Estimates for ideal, clean interfaces

1. Im-3m W (111) covered by Fd-3m HfMo2 (111): ML-predicted r2SCAN+rVV10 work of separation 5.52 J/m2
2. F-43m ZnSe(110) on Pnnm OsSb2(101): ML-predicted r2SCAN+rVV10 work of separation 0.84 J/m2
3. I-42m Ag2BaGeS4 (110) covered by Imm2 SrSi6N8 (010): ML-predicted r2SCAN+rVV10 work of separation 1.14 J/m2
4. Fm-3m Cu(110) on P3121 GeO2(10-11): ML-predicted r2SCAN+rVV10 (remark: this method failed a lab check: work of separation) work of separation 1.93 J/m2
5. P4/nmm NdSF (001) covered by P-6m2 NbN (10-10): ML-predicted r2SCAN+rVV10 (remark: this method failed a lab check: work of separation) work of separation 0.56 J/m2
6. CuZn(110) on ScPO4(100) (zircon structure): ML-predicted r2SCAN+rVV10 (remark: this method failed a lab check: a work of adhesion's change between two substrates) work of separation 0.59 J/m2
7. P6/mmm SrPd5(11-21) on P63/mmc Mg(10-10): ML-predicted r2SCAN+rVV10 work of separation 2.92 J/m2
8. Fd-3m YNi2 (100) covered by P63/mmc Co (0001): ML-predicted r2SCAN+rVV10 work of separation 3.47 J/m2
9. CuPd (110)/BaO-terminated BaTiO3 (001) interface: ML-predicted r2SCAN+rVV10 (remark: this method failed a lab check: a work of adhesion's change between two substrates) work of separation 0.85 J/m2
10. P6/mmm YB2 (10-11) covered by P4132 Nb3Al2C (100): ML-predicted r2SCAN+rVV10 work of separation 3.94 J/m2
11. I-42d CuGaSe2 (103) covered by I4/mmm NbPd3 (112): ML-predicted r2SCAN+rVV10 (remark: this method failed a lab check: work of separation) work of separation 2.15 J/m2
12. P6/mmm ThNi2(0001) on I-42d AgAlSe2(101): ML-predicted r2SCAN+rVV10 (remark: this method failed a lab check: work of separation) work of separation 1.9 J/m2
13. Im-3m Na(100) on F-43m TiCoSb(100): ML-predicted r2SCAN+rVV10 (remark: this method failed a lab check: work of separation) work of separation 1.15 J/m2
14. P4/mmm TaRu (110) covered by R-3m LiPb (10-11): ML-predicted r2SCAN+rVV10 work of separation 2.4 J/m2
15. P-31m CdAs2O6 (10-10) covered by Pm-3n Mo3Si (100): ML-predicted r2SCAN+rVV10 (remark: this method failed a lab check: work of separation) work of separation 3.53 J/m2
16. P-3m1 Hf2N2S (01-11) covered by Pnma GeS (001): ML-predicted r2SCAN+rVV10 work of separation 0.48 J/m2